Predictions of a model fitted to DFT for materials that may not exist (not calculations).

With ML-hybrid DFT (HSE06), we obtain for H(i) in monoclinic sodium tetratitanate in #12 (remark: further charges may be stable) a charge-state transition level (1+/0) referenced to the VBM of 3.90 eV.
With ML-hybrid DFT (HSE06), we obtain for Te(Cr) in triclinic Lu5CrTe9 (lutetium chromium telluride) in #2 (remark: further charges may be stable) a charge-state transition level (1+/0) referenced to the VBM of 0.31 eV.
With ML-DD-RSH-CAM, we obtain for V(O) in monoclinic Sr2GaIrO6 (strontium gallium iridium oxide) in #14 (remark: further charges may be stable) a charge-state transition level (1+/0) referenced to the VBM of 1.65 eV.
Calculations on Ga(i) in tetragonal BGaAs2 in #122 with ML-r2SCAN+rVV10 with HSE06 band edges (remark: further charges may be stable) yield a charge-state transition level (1+/0) referenced to the VBM of 1.46 eV.
Calculations on V(Te) in monoclinic HfY2GeTe6 in #12 with ML-hybrid DFT (HSE06) (remark: further charges may be stable) yield a charge-state transition level (1+/0) referenced to the VBM of 0.98 eV.
Calculations on Co(Sc) in rhombohedral KScS2 (potassium scandium sulfide) in #166 with ML-r2SCAN+rVV10 with HSE06 band edges (remark: further charges may be stable) yield a charge-state transition level (1+/0) referenced to the VBM of 0.50 eV.
With ML-hybrid DFT (HSE06), we obtain for Mo(V) in orthorhombic gallium vanadate in #63 (remark: further charges may be stable) a charge-state transition level (1+/0) referenced to the VBM of 3.94 eV.
Calculations on V(H) in orthorhombic Cs2ZnH4 (cesium zinc hydride) in #62 with ML-r2SCAN with HSE06 band edges (remark: further charges may be stable) yield a charge-state transition level (1+/0) referenced to the VBM of 2.95 eV.
Calculations on S(i) in cubic AuAg3SeS in #199 with ML-DD-RSH-CAM (remark: further charges may be stable) yield a charge-state transition level (1+/0) referenced to the VBM of 0.29 eV.
Calculations on Ho(Zn) in cubic Cd7ZnTe8 (cadmium zinc telluride) in #216 with ML-r2SCAN+rVV10 with HSE06 band edges (remark: further charges may be stable; 4f levels left out) yield a charge-state transition level (1+/0) referenced to the VBM of 1.60 eV.
With ML-r2SCAN with HSE06 band edges, we obtain for V(Mo) in rhombohedral Zn2Mo3O8 (zinc molybdenum oxide) in #166 (remark: further charges may be stable) a charge-state transition level (1+/0) referenced to the VBM of 1.04 eV.
With ML-DD-RSH-CAM, we obtain for Mg(Y) in orthorhombic yttrium metaborate in #72 (remark: further charges may be stable) a charge-state transition level (1+/0) referenced to the VBM of 1.41 eV.